Estimates, from a fitted model

Columns: ML-estimated shear modulus [GPa]; ML-estimated total thermal conductivity [W/(m K)]; ML-estimated formation enthalpy [eV atom⁻¹]; ML-estimated highest phonon frequency [cm⁻¹]
Zn₃Al₂(GeO₄)₃ (Ia-3d) | 80, 4.3, -2.4, 889
Fe₀.₉₅Ni₀.₀₅ | 73, 61, 0.02, 314